Estimated by a model fitted to DFT

[estimated HSE06] alpha-quartz SiO2, Cu on the Si sublattice and an empty O lattice site on neighbouring sites (remark: shallow levels aren't counted): location of ε(-1/-2) above the valence band edge = 5.23 eV